Estimated by a model fitted to DFT

Formula; Symmetry; Case; Method; Remark; Result
4H-carborundum; -; H in an interstitial position adjacent to Sc replacing C (H_i–Sc_C); estimated hybrid DFT (HSE06); -; association energy (Sc_C⁺ + H_i⁺ ⇌ (Sc_C-H_i)²⁺, positive if bound) 1.09 eV
anatase titania; -; Li replacing Ti adjacent to La replacing Ti (Li_Ti–La_Ti); surrogate hybrid DFT (HSE06); shallow levels aren't counted; trap depth Ec − Et (2-/4-) 1.83 eV
beta-trisilicon tetranitride; -; In replacing Si adjacent to Ge replacing Si (In_Si–Ge_Si); ML-estimated hybrid DFT (HSE06); -; association energy (neutral defects, positive if bound) -0.02 eV
cubic gallium(III) phosphide; -; Ge replacing Ga adjacent to Be replacing Ga (Ge_Ga–Be_Ga); ML-estimated hybrid DFT (HSE06); -; association energy (Be_Ga⁻ + Ge_Ga⁺ ⇌ (Be_Ga-Ge_Ga)⁰, positive if bound) 0.35 eV
indium gallium zinc oxide; P2/m, #10; N in an interstitial position adjacent to La replacing Ga (N_i–La_Ga), ordered alloy phase; surrogate hybrid DFT (HSE06); shallow levels aren't counted; trap depth Ec − Et (2+/+) 1.97 eV
rock-salt titanium monocarbide; Fm-3m, #225; Nb–vacancy pair moving on the C sublattice; ML-estimated DFT (r2SCAN); -; migration barrier 5.3 eV
Y2O3; Ia-3; Ti migration by the interstitial mechanism, bixbyite, charge 0; surrogate DFT (r2SCAN); -; migration barrier 1.49 eV
zinc-blende indium(III) phosphide; F-43m, #216; diffusion of interstitial C, 4+ charge state; ML-estimated hybrid DFT (HSE06); -; migration barrier 1.88 eV